# A fitted model's guesses for known or invented materials (not simulated directly)

ML-DFT (r2SCAN) run on TiNi/GaP(001) Schottky junction finished: interface energy per unit area = -0.23 J m-2